Approximate values from a learned model (not first-principles results):

[ML-r2SCAN meta-GGA] ScGa7As8 (Cm): static dielectric constant = 13.8
[ML-r²SCAN+rVV10] Si56Ti44 glass (remark: a learned potential made the glass): formation energy = -0.47 eV/atom
[ML-PBEsol with spin–orbit coupling] tin monophosphide (Fm-3m): phonon-limited resistivity at 300 K = 6.9 μΩ cm
[ML-r²SCAN+rVV10] ordered Mg0.5Cd0.5Te (I-42d): hole mass = 0.81 m_e
[ML-HSE06 with spin–orbit coupling] CdS1−xSex (x = 0.6875)/InP1−xSbx (x = 0.5625) interface grown on GaAs0.5Sb0.5(001) (remark: this method failed a lab check): electron barrier from the first layer into the second = 0.34 eV
[ML-r2SCAN meta-GGA] ordered Cs0.5Li0.5F (C2/c): shear modulus = 12.0 GPa
[ML-r²SCAN+rVV10 with HSE06 band edges] CoAl(110)/rutile-type SiO2(110): electron barrier = 3.62 eV
[ML-r²SCAN+rVV10] Pd2PtCu4 (R-3m), (10-14) slab: surface energy = 2.05 J/m²